Approximate values: calculated results with some random noise added.

The approximate r2SCAN with HSE06 band edges functional places the hole Schottky barrier for the interface between Zr2Ag and O-terminated diamond(001) (remark: this method failed its lab check) at about 2.21 eV.
The approximate r2SCAN with HSE06 band edges data give the hole Schottky barrier for YAs on GaAs(001) (remark: this method failed a lab check: a barrier's change between two contacts on one III–V crystal; this method failed a lab check: a barrier's change between two nitrides or other such compounds on Si or Ge) as about -0.1 eV.
Next is the 1L-ZrNCl/Au(111) interface (remark: this method failed a lab check: a barrier's change between two contacts, against spectra), where approximate r2SCAN+rVV10 with HSE06 band edges puts the hole Schottky barrier at 2.97 eV.
For ZrC on GaP(110) (remark: this method failed a lab check: a barrier's change between two contacts on one III–V crystal; this method failed a lab check: a barrier's change between two nitrides or other such compounds on Si or Ge), the hole Schottky barrier at the approximate r2SCAN with HSE06 band edges level of theory is 1.30 eV.
For the interface between Pd2Ga and 4H-SiC(000-1) (remark: this method failed its lab check), the hole Schottky barrier at the approximate r2SCAN with HSE06 band edges level of theory is about 2.14 eV.
The approximate r2SCAN with HSE06 band edges value of the hole Schottky barrier for the interface between NbN and SiGe(110) (remark: this method failed its lab check) is about 0.15 eV.
According to approximate r2SCAN with HSE06 band edges, the hole Schottky barrier for the interface between BaSi and InGaP2(110) (remark: this method failed its lab check) equals about 1.59 eV.
In the approximate r2SCAN with HSE06 band edges description of the crystalline HfTi/a-ZrO2 interface, with 4.5 interfacial O atoms per nm² (remark: a learned potential made the glass; doubtful), the hole Schottky barrier is about 4.2 eV.
As for NbPtSi on β-Ga2O3(100) (remark: this method failed its lab check), the hole Schottky barrier with approximate r2SCAN with HSE06 band edges comes out at about 3.8 eV.
In the approximate r2SCAN with HSE06 band edges description of AuAl2 on CdS(10-10) (remark: this method failed a lab check: a barrier's change between two contacts on one III–V crystal; this method failed a lab check: a barrier's change between two nitrides or other such compounds on Si or Ge), the hole Schottky barrier is about 2.34 eV.
The hole Schottky barrier for the 1L-MoSe2/Ru(10-10) interface (remark: this method failed a lab check: a barrier's change between two contacts, against spectra), according to approximate r2SCAN+rVV10 with HSE06 band edges, is about 1.09 eV.
Approximate r2SCAN with hybrid band edges predicts the valence band discontinuity ΔEv (positive if higher in the semiconductor) for the 4H-SiC/a-Ba0.7Mg0.3O interface (remark: a learned potential made the glass) to be 0.5 eV.
Turning to a VRh3(110) (Pm-3m) contact to CuGaS2(110) (I-42d) (remark: this method failed a lab check: a barrier's change between two metals on one substrate), the approximate r2SCAN+rVV10 with HSE06 band edges hole Schottky barrier amounts to 1.3 eV.
The value we adopt for the approximate r2SCAN+rVV10 with HSE06 band edges hole Schottky barrier of an AuSn4(010) (Ccce) contact to GaP(110) (F-43m) (remark: this method failed a lab check: a barrier's change between two metals on one substrate) is about 0.9 eV.
Note on a Ta2Se3(10-1) (P21/m) contact to Sr2PdO3(001) (Immm) (remark: this method failed a lab check: a barrier's change between two metals on one substrate): hole Schottky barrier with approximate r2SCAN+rVV10 with HSE06 band edges is 0.74 eV.
Applied to the interface between TiGa3 and 4H-SiC(0001) (remark: this method failed its lab check), approximate r2SCAN with HSE06 band edges gives the hole Schottky barrier as about 1.94 eV.
